Surrogate-model predictions

1. monoclinic HfO2, Be on Hf's site next to interstitial Li: surrogate HSE06 (remark: shallow levels aren't counted) transition level above valence band (+2/+1) 0.4 eV
2. bixbyite Y2O3, nearest-neighbor pair of hafnium replacing an yttrium atom and gallium substituting for yttrium: surrogate HSE06 (remark: shallow levels aren't counted) +1/-1 thermodynamic level (from VBM) 4.76 eV
3. β-Si3N4, tantalum substituting for silicon paired with interstitial sodium: estimated HSE06 (remark: shallow levels aren't counted) 0/-1 level, VBM-referenced 4.64 eV
4. zinc-blende InP (F-43m), In vacancy paired with an extra, interstitial C atom: estimated HSE06 (remark: shallow levels aren't counted) transition level above valence band (0/-1) 0.64 eV
5. cubic Sc2O3 (Ia-3), Zr occupying one Sc site and a single S atom replacing O on neighbouring sites: surrogate HSE06 (remark: shallow levels aren't counted) +3/+1 level relative to the VBM 1.66 eV
6. 2H-WS2 (P63/mmc), nearest-neighbour configuration of Al occupying one W site and Nb at a site normally held by W: estimated HSE06 (remark: shallow levels aren't counted) -2/-3 ionization level above the VBM 1.01 eV
7. rutile TiO2, Be on Ti's site next to C on O's site: surrogate HSE06 (remark: shallow levels aren't counted) ε(+6/+4) above the valence band maximum 0.55 eV
8. HfZrO4 (Pc), substitutional W on the Hf site next to N at an interstitial site, an ordered alloy: surrogate HSE06 (remark: shallow levels aren't counted) transition level for -1/-2 relative to the VBM 4.85 eV
9. zircon (ZrSiO4), Al on the Si sublattice directly beside the Ti_Si substitutional defect: ML-HSE06 (remark: shallow levels aren't counted) -1/-2 level relative to the VBM 5.44 eV
10. diamond cubic Si, pair made of the vanadium interstitial and the manganese interstitial: surrogate HSE06 (remark: shallow levels aren't counted) transition level above valence band (+2/+1) 0.49 eV
11. monoclinic Ga2O3, vanadium interstitial adjacent to a boron dopant on a gallium site: ML-estimated HSE06 (remark: shallow levels aren't counted) E(0/+1) - E_VBM 4.04 eV
12. zinc-blende SiGe, Zn on Si's site next to interstitial Li, an ordered alloy: estimated HSE06 (remark: shallow levels aren't counted) thermodynamic charge transition level (0/-1) from the valence band 0.05 eV
13. wurtzite GaN (P63mc), Ba on Ga's site next to Ca on Ga's site: ML-estimated HSE06 (remark: shallow levels aren't counted) position of the -1/-2 level above the VBM 1.61 eV
14. BN (F-43m), Mo occupying one B site with Sc occupying one B site as its nearest neighbour: ML-HSE06 (remark: shallow levels aren't counted) +2/+1 ionization level above the VBM 2.03 eV
15. 3C-SiC (F-43m), titanium atom occupying a silicon site paired with interstitial nickel: ML-HSE06 (remark: shallow levels aren't counted) +2/+1 level, VBM-referenced 0.17 eV
16. α-quartz SiO2 (P3221), first-neighbour pair formed by substitutional Al on the Si site and Cr at an interstitial site: surrogate HSE06 (remark: shallow levels aren't counted) energy of the +1/0 transition above the valence band top 3.84 eV
17. tetragonal SrTiO3 (I4/mcm), substitutional Si on the Ti site directly beside one Ta atom in place of a host Sr atom: ML-estimated HSE06 (remark: shallow levels aren't counted) E(+2/+1) − E_VBM 3.14 eV
18. monoclinic ZrO2 (P21/c), aluminum substituting for zirconium paired with barium at a zirconium site: ML-HSE06 (remark: shallow levels aren't counted) transition level above valence band (-1/-3) 2.25 eV
19. A-type La2O3, Si on the O site beside N on the O site: ML-predicted HSE06 (remark: shallow levels aren't counted) transition level above valence band (-1/-3) 4.1 eV
20. B1 MgO, Ti atom occupying a Mg site beside substitutional C on the O sublattice: ML-predicted HSE06 (remark: shallow levels aren't counted) +1/0 charge-state transition energy above the VBM 2.86 eV
21. θ-Al2O3, Li_Al-Sc_Al complex: ML-HSE06 (remark: shallow levels aren't counted) transition level above valence band (+1/0) 0.54 eV
22. argutite (GeO2), vacancy of Ge next to interstitial Cr: ML-predicted HSE06 (remark: shallow levels aren't counted) 0/-1 level, VBM-referenced 1.91 eV
23. cubic diamond (C), substitutional Pt on the C site immediately neighbouring the Ga-on-C substitution: ML-estimated HSE06 (remark: shallow levels aren't counted) 0/-1 ionization level above the VBM 3.01 eV
24. alpha-SnO, Ga occupying one O site next to the Mn_i defect: estimated HSE06 (remark: shallow levels aren't counted) +2/+1 level relative to the VBM 0.41 eV
25. bulk 2H-MoS2, Se substituting for S beside a Mg_Mo substitution: surrogate HSE06 (remark: shallow levels aren't counted) ε(0/-1) − E_V 0.37 eV
26. InGaZnO4 (P2/m), B on Ga's site next to Mn on Zn's site, an ordered alloy: ML-estimated HSE06 (remark: shallow levels aren't counted) transition level above valence band (+2/+1) 0.58 eV
27. bixbyite In2O3, C replacing an O atom paired with an extra, interstitial O atom: ML-HSE06 (remark: shallow levels aren't counted) +4/+2 level, VBM-referenced 1.83 eV
28. 2H-WSe2, nearest-neighbor pair of interstitial C and Ta in place of one W atom: ML-estimated HSE06 (remark: shallow levels aren't counted) transition level for +1/0 relative to the VBM 1.18 eV
29. GaSb-I, single Ga vacancy next to the Nb_Ga substitutional defect: ML-HSE06 (remark: shallow levels aren't counted) -1/-2 level, VBM-referenced 0.33 eV
30. HfSiO4 (I41/amd), nearest-neighbour pair of P on the Si sublattice and the W_Hf substitutional defect: ML-HSE06 (remark: shallow levels aren't counted) energy of the +3/+2 transition above the valence band top 2.51 eV